cubic Mn$_3$Sc$_2$S$_2$ in I2$_1$3, #199 was studied in ML-DFT-r2SCAN, where its shear modulus equals 45 GPa.
Within ML-r2SCAN+rVV10 with HSE06 band edges, Pm-3m KMgF3(100) on F-43m AlAs(100), fit 2 is found to have a valence offset (film less substrate) of -5.4 eV.
Within ML-r2SCAN+rVV10, C13H9N2O3ReS in P-1 is found to have a hole mass of 13 m_e.
BeP2 in Pna21 was studied in ML-DFT-r2SCAN, where its mean lattice thermal conductivity with one isotope of each element at 300 K by the Boltzmann equation in r2SCAN equals 75 W/(m K).
Mg on Al's site in MgAl2Se4 in Pnma (in the growth that favours it most) was studied in ML-r2SCAN with HSE06 band edges (remark: further charges may be stable), where its formation energy with Fermi level in mid gap equals -0.2 eV.
HfMo2 on ZnTe(001) was studied in ML-DFT-r2SCAN, where its interface energy equals 0.8 J/m².
Within ML-DFT-r2SCAN, tetragonal CuSr$_6$Y$_2$O$_6$ in I4/mmm, #139 is found to have a bulk modulus of 74 GPa.
Sb(0001) on ZnO(11−20) (wurtzite structure) was studied in ML-r2SCAN+rVV10 (remark: this method failed a lab check), where its work of separation equals 0.6 J/m².
The point defect O$_{i}$ in orthorhombic Tb$_2$WO$_6$ in Pmn2$_1$, #31 was studied in ML-r2SCAN with HSE06 band edges (remark: further charges may be stable; 4f levels left out), where its transition level above valence band (+1/0) equals 1.4 eV.
Nb$_{62}$Si$_{38}$ metallic glass was studied in ML-r2SCAN+rVV10 (remark: a learned potential made the glass), where its formation energy equals -0.4 eV/atom.
Within ML-DFT-r2SCAN, PtBi$_2$ in contact with InAs (001) is found to have an interface energy of 0.7 J/m².
a bilayer of ZnSb$_2$Te$_4$ was studied in ML-r2SCAN+rVV10 (remark: this method failed a lab check), where its work of separation equals 0.32 J/m².
Within ML-r2SCAN+rVV10, S10H12Li2N10O2 in P21/c is found to have a hole mass of 6 m_e.
Within ML-DFT-r2SCAN, Fe$_{66}$Ti$_7$B$_{27}$ metallic glass (remark: a learned potential made the glass; the modulus is about 15% above a fully relaxed glass's) is found to have a Young's modulus of 188 GPa.
Within ML-r2SCAN+rVV10 with HSE06 band edges, the cubic Si (110)/rutile CoF$_2$ (100) heterojunction is found to have a valence offset (film less substrate) of 2.6 eV.
a film of pyrochlore Ca$_2$Ta$_2$O$_7$ (110) on orthorhombic CaTiO$_3$ (010) was studied in ML-r2SCAN+rVV10 (remark: this method failed a lab check), where its work of separation equals 1.4 J/m².